{"formula": "BAsO3Se", "sg": "#144", "case": "neutral boron vacancy (V_B), B-rich limit", "xc": "ML-r2SCAN", "E_form [eV]": 6.80}
{"formula": "Zr2TiAgN", "sg": "P4/mmm", "case": "neutral N vacancy, N-rich", "xc": "ML-r2SCAN", "E_form [eV]": 4.72}
{"formula": "Tm2O4", "sg": "#12", "case": "neutral oxygen vacancy (V_O), O-rich limit", "xc": "ML-r2SCAN", "E_form [eV]": 1.92}
{"formula": "Ni3Te2", "sg": "#155", "case": "neutral nickel vacancy (V_Ni), Ni-rich limit", "xc": "ML-r2SCAN", "E_form [eV]": 0.26}
{"formula": "YIr3Al4", "sg": "P4/mmm", "case": "neutral Y vacancy, Y-rich", "xc": "ML-r2SCAN", "E_form [eV]": 3.70}
{"formula": "Al5Ir3", "sg": "#15", "case": "neutral iridium vacancy (V_Ir), Ir-rich limit", "xc": "ML-r2SCAN", "E_form [eV]": 2.43}
{"formula": "SnMnLi2O4", "sg": "#76", "case": "neutral manganese vacancy (V_Mn), Mn-rich limit", "xc": "ML-r²SCAN+U", "E_form [eV]": 3.77}
{"formula": "Be5H2Se4", "sg": "#82", "case": "neutral selenium vacancy (V_Se), Se-rich limit", "xc": "ML-r2SCAN", "E_form [eV]": 4.56}